# A fitted model's guesses for known or invented materials

Q: What does ML-r2SCAN give for S6Tm5Y (space group C2/m)?
A: The imaginary part of the dielectric constant due to interband transitions at 0.5 eV is 17.0.

Task: estimate the ML-r2SCAN result for Pd6TiY5 (space group C2/c).
Answer: imaginary part of the dielectric constant due to interband transitions at 0.75 eV 48.7

Task: estimate the ML-r²SCAN with HSE06 band edges result for the Sn_As defect in AsRuTa (space group F-43m) (in the growth that favours it most) (remark: further charges may be stable).
Answer: formation energy (charge +1, Fermi level at VBM) 1.35 eV

Task: estimate the ML-r²SCAN+U result for MgMoNaNiO4 (space group P-1).
Answer: volume magnetization μ_0M 0.003 T